Estimates, from a fitted model

# ML-estimated volume per atom [Å³]
Ge₀.₉₇Sn₀.₀₃Zr₅H₁₁C₃, 9.6
GaZr₅C₅Br₃O, 17.4
DySn2Rh, 21
Na₆H₄SeNBrO₂, 16.1
P3₁21 CaBVO₅, 11.3
C2/c W₃Li₆Mo₅O₂₇, 12.1
Cr2V2O7, 10.5
Cs₂.₉₁Rb₀.₀₉InCl₆, 35
KGaBAs₂HS₉, 22
KRb2VS4, 30
La₁.₇₈Ba₀.₂₂NiO₄, 13.6
Ba₃SrV₂O₉, 16.3
GdCu0.05Pd0.95Zn, 19.7
FeMn₁.₆Co₀.₂₉₄Zn₀.₀₀₆O₄, 10.6
Co₃V₃PbO₁₂, 12.4
Er₂O₇Zr₂, 13.0